MgCa2F6 (Pnnm) by ML-HSE06 → estimated energy band gap 9.27 eV
P₂SiTe₂Se (P1̄) by ML-r2SCAN → low-frequency dielectric constant 9.2